At the ML-r2SCAN level, ZnLa3PO3 (Cmcm) shows a bulk over shear modulus of 2.06.
At the ML-r2SCAN level, AuPbV (I4mm) shows a bulk over shear modulus of 2.96.
According to ML-r2SCAN, Sn4Co3V2Zr9 (Cm) has a bulk over shear modulus of 2.01.
According to ML-r2SCAN, Re35Si21Pd5Au4 (Cmmm) has a bulk over shear modulus of 2.33.